Machine-learning estimates for known or invented materials (not calculations):

## ScCo3Si2 (P6/mmm)
ML-r²SCAN results
minimum plasma frequency: 2.6 eV